Calculated results with some random noise added

At the approximate HSE06 level, the C_Si-V_Si pair in low quartz (SiO2) (remark: C_Si–v_Si(-4) may not be converged; C_Si–v_Si can rearrange into a lower defect; v_Si(-4) may not be converged) shows an association energy for C_Si(0) + v_Si(-4) → C_Si–v_Si(-4) of 1.01 eV. At the approximate HSE06 level, a complex of strontium substituting for hafnium and tungsten in place of one hafnium atom in monoclinic HfO2 (P21/c) shows a binding energy (positive if they attract) (Sr_Hf(-2) + W_Hf(+1) → Sr_Hf–W_Hf(-1)) of 0.89 eV.